{"compound": "amorphous silver-tellurium-selenium (13 at.% Ag, 12 at.% Te and 75 at.% Se)", "method": "ML-r2SCAN with HSE06's shift", "remark": "a learned potential made the glass; this method failed a lab check", "estimated Tauc bandgap Eg [eV]": 0.75}
{"compound": "a-Hf-Y-Al-O (cation ratio Hf:Y:Al = 54:29:17)", "method": "ML-r2SCAN with HSE06's shift", "remark": "a learned potential made the glass; this method failed a lab check", "estimated Tauc bandgap Eg [eV]": 5.59}
{"compound": "a-Ge23.7B15.8O39.3N21.2", "method": "ML-r2SCAN with HSE06's shift", "remark": "a learned potential made the glass; this method failed a lab check", "estimated Tauc bandgap Eg [eV]": 3.99}
{"compound": "a-Al-Hf-Zr-O (cation ratio Al:Hf:Zr = 47:38:15)", "method": "ML-r2SCAN with HSE06's shift", "remark": "a learned potential made the glass; this method failed a lab check", "estimated Tauc bandgap Eg [eV]": 5.53}
{"compound": "a-Hf18.1Ba9.7Si9.3Bi5.1O29.5N28.4", "method": "ML-r2SCAN with HSE06's shift", "remark": "a learned potential made the glass; this method failed a lab check", "estimated Tauc bandgap Eg [eV]": 3.17}
{"compound": "amorphous Ge12S76Se12", "method": "ML-r2SCAN with HSE06's shift", "remark": "a learned potential made the glass; this method failed a lab check", "estimated Tauc bandgap Eg [eV]": 2.26}
{"compound": "a-Si23.1Y14Al4.1O29.4N29.4", "method": "ML-r2SCAN with HSE06's shift", "remark": "a learned potential made the glass; this method failed a lab check", "estimated Tauc bandgap Eg [eV]": 4.46}
{"compound": "a-Al34.9Si8.2O33N23.9", "method": "ML-r2SCAN with HSE06's shift", "remark": "a learned potential made the glass; this method failed a lab check", "estimated Tauc bandgap Eg [eV]": 4.68}